Output of a DFT surrogate for real and hypothetical materials.

LaMn2Sb2 (space group R-3m, #166) by ML-r²SCAN+rVV10 -> modulus of rigidity 27.2 GPa
Zr3Co2Au3 (space group P-62m), (11-21) surface by ML-r²SCAN -> sulfur adsorption energy calculated with the r²SCAN functional -2.99 eV
As7Ge28S20Se30Si15 glass by ML-r²SCAN+D3 (remark: a learned potential made the glass) -> predicted band gap excluding tail states 1.71 eV
BaEr2PbO5 (space group Pnma, #62) by ML-r²SCAN -> bulk modulus 106 GPa
BaHoBe24Si13 (space group Pmm2, #25) by ML-r²SCAN -> modulus of rigidity 89 GPa
interface between Cu (111) and MoSi-terminated Mo5Si3 (110) by ML-r²SCAN+rVV10 (remark: this method failed a lab check) -> separation work 3.62 J m-2
Zn0.7Ga0.26B0.04O1.15 glass by ML-r²SCAN+rVV10 (remark: a learned potential made the glass) -> Young's modulus of elasticity 90 GPa
Mn4Zn8NiPt7 (space group Amm2) by ML-r²SCAN -> bulk modulus 161 GPa